Ta₅CuS₅O₈ (P2₁/c), T = 300 K; ML-r2SCAN; isotopically pure lattice thermal conductivity: 3.9 W/(m K)
ScGaMoO₆ (P4₂nm), temperature: 300; ML-r2SCAN; mean lattice thermal conductivity with one isotope of each element at 300 K by the Boltzmann equation in r2SCAN: 5.1 W/(m K)
Li2BaTiO4 (Cmce), at 300 K; ML-r2SCAN; isotopically pure lattice thermal conductivity: 2.41 W/(m K)
MgAl₆SiAs₈ (P4̄2m), temperature: 300; ML-r2SCAN+rVV10; mean lattice thermal conductivity with one isotope of each element at 300 K by the Boltzmann equation in r2SCAN: 46 W/(m K)
Sr₂Ge₂Te₅ (Pna2₁); ML-r2SCAN; mean lattice thermal conductivity with one isotope of each element at 300 K by the Boltzmann equation in r2SCAN: 0.63 W/(m K)
Cu₂SiTe₃ (Cc); ML-r2SCAN; mean lattice thermal conductivity with one isotope of each element at 300 K by the Boltzmann equation in r2SCAN: 6.7 W/(m K)
CdAlCrO₄ (Imma), T = 300 K; ML-r2SCAN+U; isotopically pure lattice thermal conductivity: 16.4 W/(m K)
CrSi₃C₃SO₁₈ (P1), T = 300 K; ML-r2SCAN+U; isotopically pure lattice thermal conductivity: 1.81 W/(m K)
Sr3Ge2SeO9 (P-6c2), temperature: 300; ML-r2SCAN; mean lattice thermal conductivity with one isotope of each element at 300 K by the Boltzmann equation in r2SCAN: 1.13 W/(m K)
Cd₃In₂Os₂F₂₄ (Pbam); ML-r2SCAN; mean lattice thermal conductivity with one isotope of each element at 300 K by the Boltzmann equation in r2SCAN: 0.81 W/(m K)
Zn₃₇Mn₂PtTe₄₀ (Pm), temperature: 300; ML-r2SCAN+rVV10; mean lattice thermal conductivity with one isotope of each element at 300 K by the Boltzmann equation in r2SCAN: 6.0 W/(m K)
CuCdAs2O7 (P-1), at 300 K; ML-r2SCAN; isotopically pure lattice thermal conductivity: 2.48 W/(m K)
Cs6In21As5P18 (Pc), at 300 K; ML-r2SCAN; isotopically pure lattice thermal conductivity: 1.75 W/(m K)
Mg2CaSe2S (Cmc21); ML-r2SCAN; mean lattice thermal conductivity with one isotope of each element at 300 K by the Boltzmann equation in r2SCAN: 5.5 W/(m K)
Eu(SCN)2 (C2/c), at 300 K; ML-r2SCAN; isotopically pure lattice thermal conductivity: 1.53 W/(m K)
monoclinic Tm₂O₃; ML-r2SCAN; mean lattice thermal conductivity with one isotope of each element at 300 K by the Boltzmann equation in r2SCAN: 4.6 W/(m K)